ML-r2SCAN+rVV10 with HSE06 band edges predicts that TiO2-terminated BaTiO3 (001) with a Pd (111) overlayer has a Schottky barrier height for electrons of 0.5 eV.

ML-r2SCAN+rVV10 with HSE06 band edges predicts that TiN(001) on BaO-ended BaSnO3(001) (cubic perovskite structure) has a Schottky barrier height for electrons of -0.7 eV.

ML-r2SCAN+rVV10 with HSE06 band edges predicts that CuAu(101) on ZnF2(100) (rutile structure) has a Schottky barrier height for electrons of 1.4 eV.

ML-r2SCAN+rVV10 with HSE06 band edges predicts that AgMg(110) on Al2O3(100) (β-gallia structure) has a Schottky barrier height for electrons of 1.9 eV.